formula; functional; interface energy [J/m²]
Zr3In/O-terminated diamond(100) contact; ML-r2SCAN; -5.98
La2Sb/Si(110) contact; ML-r2SCAN; 0.01
Nb3Pt on ZnSe(110); ML-r2SCAN; 0.94
Ti2AlC on BP(110); ML-r2SCAN; -0.12